Machine-learning estimates for known or invented materials (not calculations).

Crystal  Space group  Method  Remark  Result
monolayer SnSe on VSe2  -  ML-r²SCAN+rVV10 with HSE06 band edges  this method failed a lab check  electron barrier 1.46 eV
As1 Ge1 Sc3 Se10 Y9  #35  ML-r2SCAN  -  plasma frequency 3.73 eV